Fe8Co2Ni in C2/m was studied in ML-DFT-r2SCAN, where its plasma energy ħω_p equals 5.92 eV.

Within ML-DFT-r2SCAN, a neutral Fe vacancy in Fe6P5 in C2/m (Fe-rich) is found to have an E_f of 0.87 eV.